formula  space group  system  theory  remark  result
Co2Si contact on GaAs (110)  -  -  ML-r2SCAN  -  interfacial energy 1.61 J m⁻²
crystalline Nb3Re/amorphous ZrO2  -  -  ML-r2SCAN  a learned potential made the glass  unrelaxed W_sep 3.50 J m⁻²
HfN contact on c-BN (001)  -  -  ML-r2SCAN  -  interfacial energy 2.77 J m⁻²
SrScTiN3  P4/nmm, tetragonal  -  ML-r2SCAN  -  formation energy -1.72 eV/atom
non-crystalline hafnium magnesium tantalum oxynitride (Mg/(Hf+Mg+Ta) = 0.1, Ta/(Hf+Mg+Ta) = 0.05, N/(N+O) = 0.5)  -  -  ML-r²SCAN+rVV10  a learned potential made the glass  formation energy relative to the pure elements -2.62 eV/atom
Ca2AsI (10-14)/SiO2 (100) (P41212) interface, fit 3  -  -  ML-r²SCAN+rVV10 with HSE06 band edges  -  ΔE_v (Ca2AsI relative to SiO2) 4.15 eV
Ta2GaC (0001)/MgSiN2 (010) interface  -  -  ML-r²SCAN+rVV10 with HSE06 band edges  this method failed a lab check  n-SBH 2.42 eV
AgCrSF5  P1  -  ML-r²SCAN+U  -  m_h* 9.1 m_e
Rb2SrCdBi2  Pmc21, orthorhombic  -  ML-r²SCAN+rVV10  -  shear modulus μ 12.9 GPa
orthorhombic Ca2Sn(121) slab  -  from the bulk band edges  ML-HSE06  -  ionisation energy 3.20 eV
AlGaSbAs  P2/c, monoclinic  -  ML-r2SCAN  -  predicted energy gap 0.77 eV
non-crystalline Si0.6Ti0.4O2  -  -  an ML model of a learned potential  -  ρ 2.73 g/cm³
Zr2TaSbTeAs2  Cmc21  -  ML-r²SCAN+rVV10  -  shear modulus μ 62 GPa
Zn0.75Cd0.25S0.5Te0.5/InxGa1−xP (x = 0.6875) heterojunction (substrate: GaAs(001))  -  -  ML-HSE06+SOC  this method failed a lab check  ΔE_c (In0.6875Ga0.3125P relative to Zn0.75Cd0.25S0.5Te0.5) -0.30 eV
NiZn2  Fm-3m, cubic  -  ML-r2SCAN  -  orientation-averaged linear expansion coefficient α(300 K) 15.8 10⁻⁶/K
Ti2InN (0001)/Ba2ZnAs2 (010) interface  -  -  ML-r²SCAN+rVV10 with HSE06 band edges  this method failed a lab check  n-SBH 0.11 eV
P2SeS2  P21/c, monoclinic  -  ML-r²SCAN and r²SCAN+rVV10  -  static k value 8.7
C12H12Br2CdP2O2  P-1, triclinic  missing H atom  ML-HSE06  further charges may be stable  transition level ε(0/+) measured from the VBM 1.69 eV
amorphous Hf78Ti22 oxide  -  -  ML-r2SCAN  a learned potential made the glass  ε(0) 21.0
SrLi7B3Sb2S14  C2/c, monoclinic  -  ML-r2SCAN  without LO-TO splitting  ω_max(Γ) 779 cm⁻¹
(Po,Zr)O_x-inserted amorphous SiO2/HfO2 (inserted cations: 75% Po, 25% Zr)  -  -  ML-r2SCAN  a learned potential made the glass; this method failed a lab check; the HfO2 is largely crystalline  V_th shift -0.782 V
Mg2SiGeN4  Pmn21, orthorhombic  Pr dopant on a Mg site  ML-DD-RSH-CAM  further charges may be stable; 4f levels left out  transition level ε(0/+) measured from the VBM 4.57 eV
amorphous SiO2/HfO2 with an oxide layer of 75% W and 25% Sr  -  -  ML-r2SCAN  a learned potential made the glass; this method failed a lab check; the HfO2 is largely crystalline  V_th shift -0.499 V
CF  P63mc  -  ML-r²SCAN+rVV10  -  average electron effective mass 0.92 m_e
NaNO3(11-20) slab  R3m, rhombohedral  from the bulk band edges  ML-r2SCAN  -  ionisation energy 6.96 eV
corundum-type Rh2O3(10-11) slab  -  from the bulk band edges  ML-HSE06  -  ionisation energy 6.47 eV
Sr2Sn3O8  C2/m, monoclinic  -  ML-r2SCAN  without LO-TO splitting  ω_max(Γ) 632 cm⁻¹
Ag3PS4 (010)/ZnSiO3 (110) interface  -  -  ML-r²SCAN+rVV10 with HSE06 band edges  -  ΔE_v (Ag3PS4 relative to ZnSiO3) 2.59 eV
Cs2NaGaBi2  Ibam, orthorhombic  -  ML-r²SCAN+rVV10  -  average electron effective mass 0.46 m_e
Mg2CuAu4  I4/mmm, tetragonal  -  ML-r2SCAN  -  bulk modulus B_0 108 GPa
ScPtP  Pnma  -  ML-r2SCAN  -  bulk modulus B_0 160 GPa
Co2FeSi (110)/MoSi2 (001) junction, fit 2  -  -  ML-r²SCAN+rVV10  this method failed a lab check  work of separation per unit area 3.80 J m⁻²